Estimates from a network trained on simulations (not simulated directly):

ML-r2SCAN, quasi-harmonic to first order predicts that LuScTe3 (R-3) has an α_V/3 at room temperature (r2SCAN) of 11 ppm/°C.
ML-r2SCAN, quasi-harmonic to first order predicts that Ag3NbO4 (I-42m) has an α_V/3 at room temperature (r2SCAN) of 7 ppm/°C.
ML-r2SCAN, quasi-harmonic to first order gives Y2GeAt2 (R-3m) an α_V/3 at room temperature (r2SCAN) of 16 ppm/°C.
ML-r²SCAN predicts that Ca4HfTiO8 (P-1) has a mean linear CTE at room temperature of 10 ppm/°C.
ML-r2SCAN, quasi-harmonic to first order gives Pd3SnB (P4/mbm) an α_V/3 at room temperature (r2SCAN) of 14 ppm/°C.
ML-r²SCAN predicts that Ca2MgZrTa2Si3 (P-62m) has a mean linear CTE at room temperature of 10 ppm/°C.
ML-r²SCAN gives Ba3Ta6Bi4O24 (Fm-3m) a mean linear CTE at room temperature of 9 ppm/°C.
ML-r2SCAN, quasi-harmonic to first order gives SbTe2Pt9 (Pbam) an α_V/3 at room temperature (r2SCAN) of 12 ppm/°C.
ML-r2SCAN, quasi-harmonic to first order gives Cu2HfO4 (C2/m) an α_V/3 at room temperature (r2SCAN) of 7 ppm/°C.
ML-r2SCAN, quasi-harmonic to first order predicts that Te16S7 (I-43m) has an α_V/3 at room temperature (r2SCAN) of 20 ppm/°C.
ML-r2SCAN, quasi-harmonic to first order gives Sc7Si6C6N (R-3m) an α_V/3 at room temperature (r2SCAN) of 7 ppm/°C.
ML-r2SCAN, quasi-harmonic to first order gives BTaO4 (C2/m) an α_V/3 at room temperature (r2SCAN) of 2 ppm/°C.